La₂C₂Te (#12) was studied in ML-hybrid DFT (HSE06), where its predicted band-gap energy equals 0.0 eV.

Within ML-hybrid DFT (HSE06), Sr₃Al₂Zn₃Bi₈Rh₂ (#2) is found to have a predicted band-gap energy of 0.0 eV.

Ra₂TiIrO₆ (#225) was studied in ML-hybrid DFT (HSE06), where its predicted band-gap energy equals 0.1 eV.

Within ML-hybrid DFT (HSE06), Na₂SnTeO₆ (#34) is found to have a predicted band-gap energy of 3.6 eV.

Within ML-hybrid DFT (HSE06), Na3In3IrO8 (P21) is found to have a predicted band-gap energy of 1.7 eV.

Ag₃In(AsO₄)₂ (#12) was studied in ML-hybrid DFT (HSE06), where its predicted band-gap energy equals 2.0 eV.

TiAuOMo (#100) was studied in ML-hybrid DFT (HSE06), where its predicted band-gap energy equals 0.0 eV.

Within ML-hybrid DFT (HSE06), Li₃BiMnO₆ (#217) is found to have a predicted band-gap energy of 2.7 eV.

B7O6N3 (Cm) was studied in ML-hybrid DFT (HSE06), where its predicted band-gap energy equals 6.1 eV.

K₂LiP (#63) was studied in ML-hybrid DFT (HSE06), where its predicted band-gap energy equals 1.6 eV.

Within ML-DD-r2SCANH with spin-orbit coupling, Cs4Te3S3 (P1) is found to have a predicted band-gap energy of 2.1 eV.

Within ML-hybrid DFT (HSE06), CoRuS₄ (#14) is found to have a predicted band-gap energy of 0.1 eV.

Within ML-hybrid DFT (HSE06), LaSe2Cl (P-1) is found to have a predicted band-gap energy of 1.9 eV.

SnC6P2H18Cl4 (P21/c) was studied in ML-hybrid DFT (HSE06), where its predicted band-gap energy equals 4.3 eV.

BaLa₃V₁₂O₃₂ (#12) was studied in ML-hybrid DFT (HSE06), where its predicted band-gap energy equals 2.3 eV.

Within ML-hybrid DFT (HSE06), Pr₇O₆(O₂)₅ (#12) (remark: 4f levels left out) is found to have a predicted band-gap energy of 1.3 eV.

NaCeO₂ (#14) was studied in ML-hybrid DFT (HSE06), where its predicted band-gap energy equals 2.7 eV.

Bi2Ge2O7 (Fd-3m) was studied in ML-DD-r2SCANH with spin-orbit coupling, where its predicted band-gap energy equals 4.0 eV.

Within ML-hybrid DFT (HSE06), BaCu₂Hg₂O₄ (#125) is found to have a predicted band-gap energy of 2.2 eV.

Within ML-hybrid DFT (HSE06), C₇H₅PdN₆S (#14) is found to have a predicted band-gap energy of 2.6 eV.

Within ML-hybrid DFT (HSE06), LiYSiO₄ (#82) is found to have a predicted band-gap energy of 6.9 eV.

Within ML-hybrid DFT (HSE06), H₂Cr₂SnS₆ (#12) is found to have a predicted band-gap energy of 2.2 eV.

LiFe₂Rh₃S₈ (#160) was studied in ML-hybrid DFT (HSE06), where its predicted band-gap energy equals 1.0 eV.

Ba3Sr20CaSe18S6 (P21/c) was studied in ML-HSE06 with spin-orbit coupling, where its predicted band-gap energy equals 3.0 eV.